- interface between crystalline Tc3AlC4 and HfO2: ML-r²SCAN (remark: a learned potential made the glass; this method failed a lab check) gate electrode EWF 4.09 eV
- TaW on amorphous Al2O3: ML-r²SCAN (remark: a learned potential made the glass; this method failed a lab check) gate electrode EWF 3.93 eV
- largely disordered AuHf on amorphous HfO2 with 7 O/nm² between them: ML-r²SCAN (remark: a learned potential made the glass; this method failed a lab check) gate electrode EWF 3.81 eV
- interface between CdGa and ZrO2: ML-r²SCAN (remark: a learned potential made the glass; this method failed a lab check) gate electrode EWF 3.90 eV
- interface between crystalline RhRu and Al2O3, with 4.5 interfacial O atoms per nm²: ML-r²SCAN (remark: a learned potential made the glass; this method failed a lab check) gate electrode EWF 5.66 eV
- Pb3Ag on amorphous HfO2: ML-r²SCAN (remark: a learned potential made the glass; this method failed a lab check) gate electrode EWF 4.09 eV
- interface between Cd3Os and Al2O3: ML-r²SCAN (remark: a learned potential made the glass; this method failed a lab check) gate electrode EWF 3.85 eV
- interface between Au3Be and ZrO2: ML-r²SCAN (remark: a learned potential made the glass; this method failed a lab check) gate electrode EWF 4.21 eV
- interface between crystalline CoZrN2 and HfSiO4: ML-r²SCAN (remark: a learned potential made the glass; this method failed a lab check) gate electrode EWF 4.02 eV
- interface between crystalline Ta3AlN4 and ZrO2: ML-r²SCAN (remark: a learned potential made the glass; this method failed a lab check) gate electrode EWF 3.93 eV
- interface between Al3Cd and Al2O3, with 7 interfacial O atoms per nm²: ML-r²SCAN (remark: a learned potential made the glass; this method failed a lab check) gate electrode EWF 3.67 eV
- interface between RuNb and HfSiO4: ML-r²SCAN (remark: a learned potential made the glass; this method failed a lab check) gate electrode EWF 4.22 eV
- interface between MoTa and SiO2: ML-r²SCAN (remark: a learned potential made the glass; this method failed a lab check) gate electrode EWF 4.01 eV
- interface between crystalline VN and HfO2: ML-r²SCAN (remark: a learned potential made the glass; this method failed a lab check) gate electrode EWF 4.07 eV
- interface between Al3Zr and HfO2: ML-r²SCAN (remark: a learned potential made the glass; this method failed a lab check) gate electrode EWF 3.49 eV
- crystalline AuNb on amorphous Al2O3: ML-r²SCAN (remark: a learned potential made the glass; this method failed a lab check) gate electrode EWF 4.33 eV
- interface between crystalline TiN and HfO2: ML-r²SCAN (remark: a learned potential made the glass; this method failed a lab check) gate electrode EWF 3.67 eV
- interface between Rh3Au and Al2O3, with 2 interfacial O atoms per nm²: ML-r²SCAN (remark: a learned potential made the glass; this method failed a lab check) gate electrode EWF 5.42 eV
- interface between largely disordered Sc3V and ZrO2, with 2 interfacial O atoms per nm²: ML-r²SCAN (remark: a learned potential made the glass; this method failed a lab check) gate electrode EWF 3.46 eV
- Cr3Ti on amorphous HfO2: ML-r²SCAN (remark: a learned potential made the glass; this method failed a lab check) gate electrode EWF 3.76 eV
- interface between largely disordered Y3Pt and Al2O3: ML-r²SCAN (remark: a learned potential made the glass; this method failed a lab check) gate electrode EWF 3.30 eV
- interface between Ru3Ni and ZrO2: ML-r²SCAN (remark: a learned potential made the glass; this method failed a lab check) gate electrode EWF 4.47 eV
- interface between ScHf and ZrO2: ML-r²SCAN (remark: a learned potential made the glass; this method failed a lab check) gate electrode EWF 3.63 eV
- interface between crystalline Ti3HfN4 and ZrO2, with 7 interfacial O atoms per nm²: ML-r²SCAN (remark: a learned potential made the glass; this method failed a lab check) gate electrode EWF 4.95 eV